ML-r2SCAN+rVV10 gives Fm-3m NaF(100) on P4/nmm ThOS(001), fit 2 (remark: this method failed a lab check) a work per unit area to separate the interface into two free surfaces of 0.26 J/m².

an ML model of a learned potential gives amorphous Se-Ga-Ge (14 at.% Ga and 7 at.% Ge, balance Se) a ρ of 4.25 g/cm3.

ML-r²SCAN predicts that SmGd3Te6 (Pnma, #62) has a ΔEf of -1.67 eV atom⁻¹.

ML-HSE06 predicts that K2Tl8Al10HfGe9O40 (P-4) has an electronic contribution to the dielectric constant of 2.89.

ML-r²SCAN predicts that the (11-20) La3Y9VCo3Cu surface (P-3m1, #164) has a surface energy per unit area of 0.96 J/m².

ML-r²SCAN gives Ac3LaY8Al4N4 (Immm, #71) an estimated band-gap energy of 0.00 eV.

ML-HSE06 + spin-orbit coupling predicts that Sn/Ge0.875Sn0.125, coherently strained to (001)-oriented AlSb (remark: this method failed a lab check) has a valence band lineup (Sn measured from Ge0.875Sn0.125) of -0.28 eV.

an ML model of an optimally tuned hybrid predicts that Nd4Ge3RuO14 (R-3m) (remark: 4f levels left out) has an estimated band-gap energy of 2.40 eV.

ML-r2SCAN+rVV10 predicts that amorphous Al59Hf31Y10 oxide (remark: a learned potential made the glass) has a modulus of elasticity of 147 GPa.

ML-r2SCAN+rVV10, without spin-orbit coupling, over all directions predicts that BiPSe4 (Ibca, #73) has an electron effective mass m* of 0.43 m0.

ML-r2SCAN+rVV10 with HSE06 band edges predicts that a Cu (111) coating on In2O3 (11−20) (corundum structure) has a Schottky barrier to the conduction band of -0.39 eV.

ML-r²SCAN gives the a-SiO2/a-HfO2 heterostructure with a ternary oxide interlayer of 75 cation% Ra and 25 cation% Li (remark: a learned potential made the glass; this method failed a lab check; the HfO2 is largely crystalline) a gate threshold voltage shift of -1.177 V.

ML-HSE06 predicts that BaSi(BO3)2 (R-3, #148) has an electronic contribution to the dielectric constant of 2.93.

ML-r²SCAN predicts that amorphous Co81Si13B6 (remark: a learned potential made the glass) has a formation energy of -0.01 eV atom⁻¹.

ML-r²SCAN gives Al5Ta24Se49 (Cm, #8) an estimated band-gap energy of 0.00 eV.

ML-r2SCAN+rVV10 gives a neutral La vacancy in La2SbN (P4/nmm) (La-rich) a formation energy E_f of 5.40 eV.

ML-DD-r2SCANH with spin-orbit coupling predicts that K2Al2TeSe3 (C2) has an estimated band-gap energy of 4.24 eV.

an ML model of a dielectric-dependent hybrid + spin-orbit coupling predicts that LaGaO3/Ba0.5Sr0.5HfO3, coherently strained to (001)-oriented KTaO3 (remark: this method failed a lab check) has a conduction band lineup (Ba0.5Sr0.5HfO3 measured from LaGaO3) of 0.08 eV.

ML-r2SCAN+rVV10 predicts that amorphous B-Al-C-Cu (24 at.% Al, 16 at.% C and 9 at.% Cu, balance B, 2.195 g/cc) (remark: a learned potential made the glass) has a formation energy of 0.21 eV atom⁻¹.

ML-r2SCAN+rVV10 predicts that amorphous lanthanum zirconium oxide (La0.76Zr0.24O1.62) (remark: a learned potential made the glass) has a formation energy of -3.70 eV atom⁻¹.

ML-r2SCAN+rVV10 gives ScIn5S4 (Pm) a plasma frequency ωp of 2.15 eV.

ML-r²SCAN gives TiGeO4 (Pmmm, #47) a ΔEf of -2.54 eV atom⁻¹.

ML-r²SCAN predicts that ZrTi2Zn (P2/m) has a plasma frequency ωp of 2.25 eV.

ML-HSE06 gives Ba2Sr3Mg5Si5 (Imm2, #44) an estimated band-gap energy of 0.07 eV.

ML-HSE06 predicts that the (100) titanium nickel tin surface (F-43m, #216) (from the bulk band edges) has an IP of 4.49 eV.

ML-r2SCAN+rVV10 gives Hg(ClO3)Br (Pnma, #62) an electron effective mass m* of 1.23 m0.

ML-r2SCAN+rVV10 gives the (110) YGaNi10P4 surface (Fmm2, #42) a surface energy per unit area of 1.91 J/m².

ML-r²SCAN gives the (010) Sr2Bi2O2Te3 surface (C2/m, #12) (from the bulk band edges) an IP of 4.65 eV.

ML-r2SCAN+rVV10 gives SrCs2SiSe3S (C2/c) a shear modulus G of 10.5 GPa.

ML-r2SCAN with HSE06's shift predicts that amorphous Ta54Sn31La15 oxide (remark: a learned potential made the glass; this method failed a lab check) has an estimated Eg (Tauc) of 4.50 eV.

ML-r2SCAN+rVV10 gives HfZrSeS5 (Pm) (at 300 K) an isotopically pure κph of 9.8 W/(m·K).

ML-HSE06 gives the (1-10) C14H10BrNS surface (P-1, #2) (from the bulk band edges) an IP of 5.72 eV.